Provenance: each value below was estimated by a machine-learned model emulating the named method, and none was calculated or measured. Some random noise has been added.

As for a defect pair in silicon with the vanadium interstitial next to interstitial Zn, the binding energy (separated minus paired, all defects neutral) with estimated HSE06 comes out at 0.9 eV.
This section concerns P on the C sublattice and W on the Si sublattice on neighbouring sites in SiC (P63mc), whose pair stabilization energy (energy saved by combining two neutral defects into a neutral complex) in estimated HSE06 is 2.6 eV.
For Ti3Rh5 on Si(110) with Bi on the Si sublattice at the interface (remark: an idealized interface), we find the estimated r2SCAN segregation energy (dopant energy at the best interface site minus that inside the semiconductor) to be -1.2 eV.
In this work, the defect-pair binding energy for Ge (Fd-3m) with the Na-on-Ge substitution sitting right next to Y at a site normally held by Ge (remark: all defects neutral) at the estimated HSE06 level is about 3.0 eV.
Estimated best-site segregation energy for Gd3Si5 on Si(110) with one B atom in place of a host Si atom at the interface (remark: an idealized interface) (estimated r2SCAN): -1.2 eV.
Question: For an extra Li atom between lattice sites at the plane of contact between Pt2Si and Si(111) (remark: an idealized interface), what is the solute segregation energy (energy with the dopant at its preferred interface site less that with it in the semiconductor) in estimated r2SCAN? Answer: about -1.2 eV.
The predicted binding energy (drop in energy from two distant neutral defects to one neutral pair) for Ni occupying one Ti site with an empty O lattice site as its nearest neighbour in anatase TiO2, using estimated HSE06, is about 3.41 eV.
Next is Ir(111) deposited over N at a dose of 9.2e14 cm^-2 on baddeleyite-type HfO2(111) (remark: not checked against measurements), where estimated r2SCAN puts the work of adhesion (energy per area to part the interface into relaxed surfaces, leaving the impurity where the energy is lower) at 0.37 J/m2.
With the estimated HSE06 functional, the neutral-state binding energy for Cl at an interstitial site and a single Ni atom replacing Zn in adjacent positions in the zinc-blende ZnTe lattice works out to 2.3 eV.
Within estimated HSE06, the defect-pair binding energy for the nearest-neighbour configuration of O on the Ge sublattice and F occupying one Ge site in SiGe (remark: all defects neutral) comes to 1.5 eV.
We consider the Br_Si substitutional defect in the first coordination shell of a single B atom replacing Ge in SiGe, ordered as zinc blende (the real alloy is random), for which the estimated HSE06 binding energy (separated minus paired, all defects neutral) is 1.60 eV.
